Every entry in this file is a machine-learned estimate of what the listed functional would return, not a calculated or measured result. Some random noise has been added.

This section concerns a layer of Pd(111) on a substrate of Si3N4(10-10) (β-silicon nitride structure) with fluorine at a coverage of 3/4 ML sandwiched between them (remark: this method failed its lab check), whose relaxed separation energy per unit area in ML-estimated r²SCAN+rVV10 is 1.2 J/m2.
Modelling an interface holding boron at 0.83 monolayer coverage between Sb(0001) and ZnO(10-10) (wurtzite structure) (remark: not checked against measurements) with ML-estimated r2SCAN, one finds that the interfacial work of separation (both surfaces relaxed, impurity retained by the one that binds it more strongly) is 0.5 J/m2.
With ML-estimated r2SCAN, the relaxed work of separation (impurity left on the energetically preferred surface) for a layer of NiAl(110) on a substrate of Li2O(110) (antifluorite structure) with boron at 0.44 monolayer coverage sandwiched between them (remark: not checked against measurements) is about 2.10 J/m2.
As for Ti(0001) in contact with Sr-terminated SrHfO3(010) (orthorhombic perovskite structure) across an interface containing sulfur at 1/4 monolayer coverage (remark: not checked against measurements), the impurity-modified work of separation with ML-estimated r2SCAN comes out at 1.4 J/m2.
Turning to In(101) bonded to Mo-terminated SrMoO3(001) (cubic perovskite structure) with chromium at a coverage of 1.12 ML in between (remark: not checked against measurements), the ML-estimated r2SCAN separation energy per unit area (after relaxation, impurity kept on the side that minimizes the energy) amounts to about 2.3 J/m2.
If you need the interfacial work of separation (both surfaces relaxed, impurity retained by the one that binds it more strongly) for an overlayer of Bi(0001) on MoSi2(101) (molybdenum disilicide structure) with boron at 1.50 monolayer coverage at the buried interface (remark: not checked against measurements), ML-estimated r2SCAN gives about 0.20 J/m2.
The relaxed film-substrate work of separation for the Ru(0001)/RuO2(110) (rutile structure) boundary decorated with an amount of chlorine equivalent to 0.40 ML (remark: not checked against measurements), according to ML-estimated r2SCAN, is 0.3 J/m2.
Turning to the interface between Ir(001) and Y2O3(110) (bixbyite structure) containing zirconium at a coverage of 0.40 ML (remark: this method failed a lab check: a work of adhesion's change between two substrates), the ML-estimated r²SCAN+rVV10 relaxed work of separation (impurity left on the energetically preferred surface) amounts to about 2.6 J/m2.
The predicted relaxed interfacial work of separation for the Re(0001)-on-AlN(11-20) (wurtzite structure) interface carrying oxygen at 3.7 atoms per nm² (remark: this method failed its lab check), using ML-estimated r²SCAN+rVV10, is about 2.3 J/m2.
ML-estimated r²SCAN+rVV10 puts the relaxed work of separation (impurity left on the energetically preferred surface) for W(110) on N-terminated TaN(11-21) (ε-TaN structure) with 3/4 ML of carbon trapped beneath the film (remark: this method has passed no lab check, and failed one on pairs that react) at 3.0 J/m2.
For the interface between Re(0001) and Si3N4(0001) (β-silicon nitride structure) containing 4.0 atoms/nm² of boron (remark: not checked against measurements), the relaxed interfacial work of separation expected from ML-estimated r2SCAN is 3.4 J/m2.
Density functional theory with ML-estimated r²SCAN+rVV10 puts the interfacial work of separation (both surfaces relaxed, impurity retained by the one that binds it more strongly) for the Ir(111)/BaO-terminated BaSnO3(001) (cubic perovskite structure) boundary decorated with 1.3e15 sulfur atoms per square centimetre (remark: this method failed a lab check: a work of adhesion's change between two substrates) at about 0.7 J/m2.
For reference, the ML-estimated r2SCAN work of separation after relaxation for Ir(111) deposited over sulfur at 10.3 atoms per nm² on TiN(110) (rock salt structure) (remark: not checked against measurements) is 1.80 J/m2.
For the relaxed work of separation (cost per unit area of detaching the film, with the impurity on the more favourable face) of Ta2O5(100) (B-type pentoxide structure) coated with Co(0001), with hydrogen at a coverage of 0.33 ML at the boundary (remark: not checked against measurements), ML-estimated r2SCAN yields about 0.68 J/m2.
The interfacial work of separation obtained with ML-estimated r2SCAN for Cd(0001) on LiTaO3(11-20) (lithium niobate structure) with chlorine at a coverage of 3/4 ML where the two meet (remark: not checked against measurements) is 0.7 J/m2.
In this work, the relaxed separation work (lower of the values for leaving the impurity on the film or on the substrate) for NaF(001) (rock salt structure) coated with Ga(010), with nitrogen impurities at 1.9e14 cm⁻² at the boundary (remark: not checked against measurements) at the ML-estimated r2SCAN level is 0.1 J/m2.
